Calculated results with some random noise added

formula; symmetry; system; functional; result
carbon; Fd-3m; Al_{C}–Mg_{C} center; approximate HSE; pairing energy (Al_{C}′ + Mg_{C}^× → (Al_{C}-Mg_{C})′, > 0 is attractive) 4.18 eV
alpha-gallium nitride; -; Si_{Ga}–H_{i} center; approximate HSE; pairing energy (Si_{Ga}^• + H_{i}^• → (Si_{Ga}-H_{i})^••, > 0 is attractive) 0.07 eV
beta-silicon nitride; -; point defect V_{N}; approximate HSE; E_CBM - E(-/2-) 0.93 eV
hafnon (hafnium silicate); -; Al_{Si}–H_{i} center; approximate HSE; E(0/2-) - E_VBM 5.43 eV